In place of calculations or measurements, all entries below give a machine-learned model's estimate of what the named method would yield. Some random noise has been added.

Entry for Bi substituting for Si in the interfacial region of Cr3Si/SiGe(001) (remark: an idealized interface): estimated r2SCAN bulk-to-interface transfer energy (dopant energy at the best interface site minus that in the semiconductor) = about -0.9 eV.
Note on the vacancy-centred Sn2InV cluster in Ge: total complex binding energy (summed formation energies of the neutral constituents minus that of the neutral cluster) with estimated HSE06 is 2.3 eV.
Using estimated HSE06, we find that the binding energy (energy released when two neutral defects form a neutral pair) for one Ba atom in place of a host Ce atom next to a vacancy left by a missing O atom in CeO2 (Fm-3m) is 2.82 eV.
Next is the Rh(111)/Al2O3(0001) (corundum structure) interface with 10.2 B atoms per square nanometre (remark: this method failed a lab check: a work of adhesion's change between two substrates), where estimated r2SCAN+rVV10 puts the relaxed adhesion energy (work per area to split the interface, minimized over which surface keeps the impurity) at 1.8 J/m².
Estimated r2SCAN puts the minimum segregation energy (interface minus semiconductor interior, at the most favourable site) for interstitial Cl at the Si(001) face beneath a layer of YGe (remark: an idealized interface) at -3.2 eV.
Within estimated r2SCAN, the solute segregation energy (energy with the dopant at its preferred interface site less that with it in the semiconductor) for Ru on Ge(111) with an extra N atom between lattice sites at the interface (remark: an idealized interface) comes to -1.9 eV.
[estimated HSE06] The pairing energy (isolated neutral defects minus neutral pair, positive if bound) for the 1NN complex of the Fe_i defect with an interstitial vanadium atom in rhombohedral LaAlO3 is 1.1 eV.
